Neural-network predictions for possibly hypothetical materials:

ML-r²SCAN+rVV10 with HSE06 band edges gives Cu(001) on LiF(001) (rock salt structure) an electron Schottky barrier of 6.2 eV.